These calculated values have been blurred a little, so none is exact

Crystal & Symmetry & System & Functional & Result \\
\hline
monoclinic ZrO2 & - & defect pair of N at the O position and an O vacancy (NO–VO) & approximate HSE & transition level below conduction band (+4/+1) 3.78 eV \\
w-AlN & - & defect pair of a N vacancy and H at an interstitial site (V(N)–H(i)) & approximate HSE & transition level below conduction band (0/-1) 0.67 eV \\
wurtzite GaN & P63mc & Be on Ga's site next to Be on Ga's site & approximate HSE & transition level below conduction band (-1/-2) 1.85 eV \\
alpha-quartz SiO2 & P3221, no. 154 & F at the O position (FO) & approximate HSE & transition level below conduction band (+1/-1) 3.01 eV \\